Surrogate-model predictions

compound & method & remark & result \\
\hline
Cu2ZnGeS4(110) covered by La2Hf2O7(110) & estimated r²SCAN+rVV10 & - & work per unit area to separate the interface into two free surfaces 0.5 J m⁻² \\
LaLuO3(111) covered by ZnO(10-10) & estimated r²SCAN+rVV10 & - & work per unit area to separate the interface into two free surfaces 1.3 J m⁻² \\
ZrH2(101) covered by Mo2B(101) & estimated r²SCAN+rVV10 & - & work per unit area to separate the interface into two free surfaces 3.3 J m⁻² \\
Hf(0001) on C-ended Ti3AlC(111) (antiperovskite structure) & estimated r²SCAN+rVV10 & this method has passed no lab check, and failed one on pairs that react & reversible work per unit area to separate the interface into two free surfaces 4.7 J m⁻² \\
Cr(110) covered by IrO2(101) & estimated r²SCAN+rVV10 & - & work per unit area to separate the interface into two free surfaces 5.1 J m⁻² \\
Ag3Sn(001) covered by Ti8C5(01-12) & estimated r²SCAN+rVV10 & - & work per unit area to separate the interface into two free surfaces 2.3 J m⁻² \\
interface between Al(001) and rock salt-structured KCl(110) & estimated r²SCAN+rVV10 & this method failed a lab check: a work of adhesion's change between two substrates & reversible work per unit area to separate the interface into two free surfaces 0.3 J m⁻² \\
LaZn(110) covered by Ir(111) & estimated r²SCAN+rVV10 & - & work per unit area to separate the interface into two free surfaces 4 J m⁻² \\
Pnma GdScO3(100) on R-3m KErTe2(10-14) & estimated r²SCAN+rVV10 & - & work per unit area to separate the interface into two free surfaces 0.8 J m⁻² \\
PbS(100) covered by NaO(10-10) & estimated r²SCAN+rVV10 & - & work per unit area to separate the interface into two free surfaces 0.9 J m⁻² \\
interface between Ni(111) and TaN-terminated ε-Fe2N-structured Ta2N(10−11) & estimated r²SCAN+rVV10 & this method has passed no lab check, and failed one on pairs that react & reversible work per unit area to separate the interface into two free surfaces 3.4 J m⁻² \\
TlI(010) covered by LaBr3(10-10) & estimated r²SCAN+rVV10 & - & work per unit area to separate the interface into two free surfaces 0.2 J m⁻² \\
Pt3Sn(111) on Ti-ended Ti2SC(0001) (211 MAX structure) & estimated r²SCAN+rVV10 & this method has passed no lab check, and failed one on pairs that react & reversible work per unit area to separate the interface into two free surfaces 4.9 J m⁻² \\
Pbcn Mo2C(111) on P4/nmm HfSiS(001) & estimated r²SCAN+rVV10 & - & work per unit area to separate the interface into two free surfaces 2 J m⁻² \\
P6/mmm HfB2(0001) on Fm-3m CaTe(100) & estimated r²SCAN+rVV10 & this method failed a lab check: work of separation & work per unit area to separate the interface into two free surfaces 1.5 J m⁻² \\
Pm-3m Cu3Au(100) on F-43m CuCl(100) & estimated r²SCAN+rVV10 & this method failed a lab check: work of separation & work per unit area to separate the interface into two free surfaces 1.7 J m⁻² \\
AcCl3(10-10) covered by LaSb(100) & estimated r²SCAN+rVV10 & this method failed a lab check: work of separation & work per unit area to separate the interface into two free surfaces 0.4 J m⁻² \\
KInTe2(211) covered by Mo(100) & estimated r²SCAN+rVV10 & this method failed a lab check: work of separation & work per unit area to separate the interface into two free surfaces 2.2 J m⁻² \\
interface between CuZn(110) and wurtzite-structured AlN(10−10) & estimated r²SCAN+rVV10 & this method failed its lab check & reversible work per unit area to separate the interface into two free surfaces 1.9 J m⁻² \\
NbAu2(10-10) covered by LaCu2(10-11) & estimated r²SCAN+rVV10 & - & work per unit area to separate the interface into two free surfaces 3.1 J m⁻² \\
Co2Al9(001) covered by hexagonal C(0001) & estimated r²SCAN+rVV10 & - & work per unit area to separate the interface into two free surfaces 0.3 J m⁻² \\
LiCl(100) covered by NdB6(111) & estimated r²SCAN+rVV10 & this method failed a lab check: work of separation & work per unit area to separate the interface into two free surfaces 0.4 J m⁻² \\
monoclinic Al2O3(100) covered by Be(0001) & estimated r²SCAN+rVV10 & this method failed a lab check: work of separation & work per unit area to separate the interface into two free surfaces 0.4 J m⁻² \\
I-4 Cu2ZnSnS4(100) on Cmc21 Bi2SiO5(100) & estimated r²SCAN+rVV10 & - & work per unit area to separate the interface into two free surfaces 1.1 J m⁻² \\